At the ML-DFT-r2SCAN level, TiN on InP(110) shows an areal energy density of the interface of 1.79 J m-2. At the ML-r2SCAN with HSE06 band edges level, MgY on CdZnTe2(110) (remark: this method failed a lab check) shows a barrier height Φ_Bn of 0.22 eV. At the ML-r2SCAN+U+rVV10 level, Cr₃SCl₇ (space group P3m1, #156) shows a conduction-band effective mass of 2.33 m_0. At the ML-r2SCAN+rVV10 level, the Cd(10-10)–1L SnS interface shows an unrelaxed separation energy per unit area of 0.52 J m-2. At the ML model of the study of a defect (r2SCAN, against HSE06's band edges) level, Al on Si's site in NiSi64 (space group R-3m) (remark: further charges may be stable) shows a mid-gap defect formation energy in the most favourable chemical-potential limit of 0.57 eV. At the ML-r2SCAN+rVV10 with HSE06 band edges level, a film of hexagonal Ti₂AlC(0001) on rhombohedral YOF(0001), lattice match 2 (remark: this method failed a lab check) shows a barrier height Φ_Bn of 1.56 eV. According to ML-DFT-HSE06, CsAlSi₄O₁₀ (space group P2/c, #13) has an ion-clamped dielectric constant of 2.28. At the ML-DFT-HSE06 level, CH₄Al₆ (space group P2₁/c, #14) shows an estimated band gap E_g of 0.25 eV. At the ML-DFT-HSE06 level, W2SSe3 (space group R3m) shows an estimated band gap E_g of 1.39 eV. At the ML-DFT-r2SCAN level, the (10-2) facet of copper tungsten oxide (CuW₃O₄) (space group P-1, #2) shows an electron work function of 4.45 eV. According to ML-DFT-r2SCAN, Pt₆SeTe₂ (space group I4mm, #107) has an enthalpy of formation of -0.18 eV/atom. At the ML-r2SCAN+rVV10 level, KAlAs₂P₂H₄O₁₄ (space group P3m1, #156) (remark: without LO-TO splitting) shows a top zone-centre optical mode of 3498 cm^-1. At the ML-HSE06+SOC level, AlAs₀.₆₈₇₅Sb₀.₃₁₂₅/In₀.₈₇₅Ga₀.₁₂₅P on a (001) AlAs₀.₆₈₇₅Sb₀.₃₁₂₅ substrate (remark: this method failed a lab check) shows a ΔE_v (first layer relative to the second layer) of 0.33 eV. According to ML-DFT-r2SCAN, Li₃Y₁₃O₁₀N₆ (space group P4/mmm, #123) has a modulus of rigidity (G) of 105 GPa. At the ML-r2SCAN+rVV10 level, Ge₀.₆Si₀.₃In₀.₁ glass (remark: a learned potential made the glass) shows a mass density of 4.97 g/cm3. According to ML-r2SCAN+rVV10, Si₀.₄₅Sr₀.₃₈Al₀.₁₇O₁.₅₃₅ glass (remark: a learned potential made the glass) has a mass density of 3.38 g/cm3. At the ML-GW (G0W0 from r2SCAN) level, CoH6C2S4O2 (space group P-1) shows an estimated band gap E_g of 2.81 eV. At the ML model of a dielectric-dependent hybrid+SOC level, Sr₀.₅Pb₀.₅Sn₀.₇₅Ti₀.₂₅O₃/Sr₀.₅Pb₀.₅Sn₀.₅Ti₀.₅O₃ on a (001) BaTiO₃ substrate (remark: this method failed a lab check) shows a ΔE_c (second layer relative to the first layer) of -0.05 eV. At the ML model of the study of a defect (r2SCAN, against HSE06's band edges) level, H at an interstitial site (Hᵢ) in CdZnGe₂P₄ (space group I-4, #82) (remark: further charges may be stable) shows a mid-gap defect formation energy in the most favourable chemical-potential limit of 1.61 eV. At the ML-DD-RSH-CAM level, K on Cd's site in CdSc2Si3O10 (space group P21/m) (remark: further charges may be stable) shows an acceptor ionization energy (0/−) of 2.17 eV. According to an ML model of a dielectric-dependent hybrid+SOC, Ca₀.₅Pb₀.₅SnO₃/PbTi₀.₂₅Ge₀.₇₅O₃ on a (001) BaTiO₃ substrate (remark: this method failed a lab check) has a ΔE_v (first layer relative to the second layer) of -0.23 eV. At the ML-DFT-r2SCAN level, Ag₆Pd₉Rh₃Pb₂S₅ (space group P4mm, #99) shows a modulus of rigidity (G) of 31.5 GPa. At the ML-r2SCAN+rVV10 level, barium indium telluride (BaIn₄Te₇) (space group P4/mbm, #127) shows an incompressibility of 22.8 GPa. At the ML-r2SCAN+rVV10 with HSE06 band edges level, the Ti₂CCl₂–1L BiOI interface (remark: this method failed a lab check) shows a barrier height Φ_Bn of -0.04 eV. According to ML-r2SCAN+rVV10, monolayer PtS2 on PdBi2 has an unrelaxed separation energy per unit area of 0.44 J m-2. At the ML-r2SCAN with HSE06 band edges level, Sm on Ga's site in Ga2Se3 (space group Cc) (in the growth that favours it most) (remark: further charges may be stable) shows a defect formation energy at mid-gap of 1.56 eV. According to ML-r2SCAN+rVV10, Cmcm ZrSi(001) on P-3m1 PtSe2(0001) (remark: this method failed a lab check) has an interface separation energy of 1.11 J m-2. According to ML-r2SCAN+rVV10, the (001) facet of CsIn₂GaSb₂Te₂ (space group I-4m2, #119) has an ionization energy of 1.85 eV. According to ML-r2SCAN+rVV10 with HSE06 band edges, cubic CuCl(110) on top of tetragonal Cu₂ZnSnS₄(001), lattice match 2 has a ΔE_v (film relative to the substrate) of -0.12 eV. At the ML-r2SCAN with HSE06's shift level, Ta₀.₄₆Hf₀.₄₂Nb₀.₁₂O₂.₂₉ glass (remark: a learned potential made the glass; this method failed a lab check) shows an estimated E_Tauc of 4.54 eV. At the ML-DFT-HSE06 level, Sm on the Te site (SmTe) in YScTe₂Se₂ (space group P2₁/c, #14) (remark: further charges may be stable; 4f levels left out) shows an acceptor ionization energy (0/−) of 0.44 eV. At the ML-DFT-r2SCAN level, the (001) facet of intermetallic Zr₂CuY₂ (space group C2/m, #12) shows an electron work function of 3.21 eV.